Surrogate-model predictions

According to ML-r²SCAN+rVV10, orthorhombic Ag3PSe4(010) on top of cubic AlAs(111)A has an ideal work of separation (W_sep) of 0.96 J/m2.

At the ML-r²SCAN+rVV10 level, cubic CoCr2O4(110) on top of cubic Mg2Sn(110) shows an ideal work of separation (W_sep) of 1.74 J/m2.

At the ML-r²SCAN+rVV10 level, tetragonal TaAs(103) on top of cubic PbTiO3(110) (remark: this method failed a lab check: work of separation) shows an ideal work of separation (W_sep) of 0.98 J/m2.

At the ML-r²SCAN+rVV10 level, hexagonal TaB2(0001) on top of orthorhombic PtSi(101) shows an ideal work of separation (W_sep) of 4.27 J/m2.